Machine-learning estimates, not calculations

Calculations on kesterite-type Cu$_2$ZnSnS$_4$ (001) covered by orthorhombic Y$_3$TaO$_7$ (010) with estimated r2SCAN+rVV10 yield a work of separation of 1.4 J/m². With estimated r2SCAN+rVV10, we obtain for a RuAl (110)/TaSi$_2$ (10−11) stack (remark: this method has passed no lab check, and failed one on pairs that react) a work of separation of 4.3 J/m². With estimated r2SCAN+rVV10, we obtain for orthorhombic HfTe$_5$ (021) covered by cubic Fe (110) a work of separation of 1.8 J/m². With estimated r2SCAN+rVV10, we obtain for Pnma LaAsTe(100) on I-42d MgGeP2(110) a work of separation of 0.8 J/m². With estimated r2SCAN+rVV10, we obtain for orthorhombic ZrPtGe (100) covered by tetragonal Hf$_3$Te$_2$ (001) a work of separation of 1.6 J/m². With estimated r2SCAN+rVV10, we obtain for ζ-Fe2N-type W$_2$C (101) covered by tetragonal Co$_2$B (110) a work of separation of 5.1 J/m². Calculations on hexagonal TiB$_2$ (10-11) covered by tetragonal TiAl (101) with estimated r2SCAN+rVV10 yield a work of separation of 3.8 J/m². With estimated r2SCAN+rVV10, we obtain for a Ce (111)/OsO$_2$ (110) stack (remark: this method has passed no lab check, and failed one on pairs that react) a work of separation of 4.9 J/m². With estimated r2SCAN+rVV10, we obtain for cubic LuMg (100) covered by hexagonal La (0001) a work of separation of 2.1 J/m². Calculations on tetragonal LaCuOSe (100) covered by hexagonal PbI$_2$ (0001) [4H polytype] with estimated r2SCAN+rVV10 yield a work of separation of 0.3 J/m². Calculations on cubic LiCl (100) covered by tetragonal ZnP$_2$ (001) with estimated r2SCAN+rVV10 yield a work of separation of 0.3 J/m². With estimated r2SCAN+rVV10, we obtain for orthorhombic HfTe$_5$ (010) covered by TiSi$_2$ (021) (Cmcm) a work of separation of 0.6 J/m². With estimated r2SCAN+rVV10, we obtain for cubic SrZrO$_3$ (110) covered by body-centered cubic Na (100) (remark: this method failed a lab check: work of separation) a work of separation of 0.5 J/m². With estimated r2SCAN+rVV10, we obtain for cubic AlAs (100) covered by mullite-type Bi$_2$Al$_4$O$_9$ (001) a work of separation of 1.5 J/m². With estimated r2SCAN+rVV10, we obtain for trigonal Co$_2$AlSi$_2$ (0001) covered by cubic ZrB$_{12}$ (111) a work of separation of 3.3 J/m². With estimated r2SCAN+rVV10, we obtain for cubic TmAu (110) covered by cubic Ir$_3$Ge$_7$ (110) a work of separation of 2.7 J/m². Calculations on rhombohedral NaHoS$_2$ (0001) covered by tetragonal KN$_3$ (100) with estimated r2SCAN+rVV10 yield a work of separation of 0.3 J/m². Calculations on a Bi (0001)/IrO$_2$ (110) stack with estimated r2SCAN+rVV10 (remark: this method has passed no lab check, and failed one on pairs that react) yield a work of separation of 1.2 J/m². Calculations on 6H SiC (0001)A covered by trigonal MgCl$_2$ (0001) with estimated r2SCAN+rVV10 yield a work of separation of 0.2 J/m². With estimated r2SCAN+rVV10, we obtain for a Co (0001)/NiGe (011) stack (remark: this method has passed no lab check, and failed one on pairs that react) a work of separation of 3 J/m². With estimated r2SCAN+rVV10, we obtain for face-centered cubic Rh (110) covered by hexagonal MgB$_2$ (0001) a work of separation of 5 J/m². With estimated r2SCAN+rVV10, we obtain for Tl(0001) on Ga2O3(010) (β-gallia structure) (remark: this method failed a lab check: a work of adhesion's change between two substrates) a work of separation of 0.9 J/m². With estimated r2SCAN+rVV10, we obtain for Pm-3m CoGa(110) on P4132 Ta3Al2C(110) a work of separation of 3.7 J/m². With estimated r2SCAN+rVV10, we obtain for P63/mmc WSe2(0001) on Pnma BeAl2O4(100) a work of separation of 0.5 J/m².